crystal & space group & theory & remark & ω_max(Γ) [cm⁻¹] \\
\hline
Ba8Ir3Pd4Pt9 & P-1 & ML-r²SCAN+rVV10 & without LO-TO splitting & 212 \\
BaCo2F8Ni & P-1, #2 & ML-r²SCAN+rVV10 & without LO-TO splitting & 504 \\